Estimated by a model fitted to DFT

When a silicon atom occupying a gallium lattice site neighboring a fluorine atom occupying an arsenic lattice site in zinc-blende GaAs (space group F-43m) is calculated with ML-HSE06, the binding energy (positive if they attract) (F_As(-2) + Si_Ga(+1) → F_As–Si_Ga(-1)) is 1.25 eV.
When a manganese interstitial neighboring a hydrogen interstitial in diamond-cubic Ge is calculated with ML-estimated HSE06, the binding energy (positive if they attract) (between neutral defects) is 1.99 eV.
When a sulfur atom occupying a carbon lattice site neighboring a platinum atom occupying a carbon lattice site in 4H-SiC is calculated with surrogate HSE06 (remark: shallow levels aren't counted), the transition level below conduction band (+3/+2) is 2.47 eV.
When an oxygen interstitial neighboring a sulfur atom occupying an oxygen lattice site in beta-Ga2O3 is calculated with ML-estimated HSE06, the binding energy (positive if they attract) (between neutral defects) is 0.58 eV.
When B on La's site next to In on La's site in hexagonal La2O3 (space group P-3m1) is calculated with surrogate HSE06, the binding energy (positive if they attract) (B_La(+2) + In_La(+1) → B_La–In_La(+3)) is 0.48 eV.
We ran ML-estimated HSE06 on a hydrogen interstitial neighboring a tin atom occupying a hafnium lattice site in monoclinic HfO2 (space group P21/c) (remark: shallow levels aren't counted) and found that its transition level above valence band (+1/-1) is 3.9 eV.
When a strontium atom occupying a scandium lattice site neighboring a calcium atom occupying a scandium lattice site in cubic Sc2O3 is calculated with estimated HSE06 (remark: shallow levels aren't counted), the transition level above valence band (0/-2) is 1.13 eV.
When a lithium interstitial neighboring a tin atom occupying a zinc lattice site in B4 ZnO is calculated with surrogate HSE06 (remark: shallow levels aren't counted), the transition level above valence band (+3/+1) is 1.92 eV.
When a manganese atom occupying a zirconium lattice site neighboring a carbon atom occupying a zirconium lattice site in ordered Hf0.5Zr0.5O2 (space group Pc) (ordered arrangement of the alloy atoms) is calculated with surrogate HSE06 (remark: shallow levels aren't counted), the transition level above valence band (+3/+2) is 0.78 eV.
We ran surrogate HSE06 on a gallium substitutional neighboring an aluminum substitutional in diamond cubic Si (space group Fd-3m) and found that its binding energy (positive if they attract) (Al_Si(-1) + Ga_Si(-1) + 2 h⁺ → Al_Si–Ga_Si(0)) is 0.6 eV.
We ran ML-estimated r2SCAN on magnesium hopping between interstitial positions in Al2O3 (space group C2/m) (θ-phase, charge state 0) and found that its migration barrier is 0.6 eV.
When oxygen-vacancy-assisted migration of oxygen-site nitrogen in ZrO2 (space group P42/nmc) (tetragonal, charge state +3) is calculated with estimated r2SCAN, the migration barrier is 1.08 eV.
When a magnesium atom occupying a silicon lattice site neighboring a lithium atom occupying a silicon lattice site in beta-Si3N4 is calculated with ML-predicted HSE06, the binding energy (positive if they attract) (Fermi level at the conduction band's bottom) is -2.65 eV.
We ran ML-HSE06 on zinc-vacancy-assisted migration of zinc-site nickel in ZnSe (space group F-43m) (zinc-blende, charge state -3) and found that its migration barrier is 1.32 eV.
We ran ML-predicted r2SCAN on phosphorus hopping between interstitial positions in AlAs (space group F-43m) (zinc-blende, charge state -1) and found that its migration barrier is 0.9 eV.
We ran ML-predicted HSE06 on a carbon atom occupying a tellurium lattice site neighboring an arsenic atom occupying a tellurium lattice site in zinc-blende CdTe (space group F-43m) and found that its binding energy (positive if they attract) (As_Te(-1) + C_Te(0) → As_Te–C_Te(-1)) is 0.43 eV.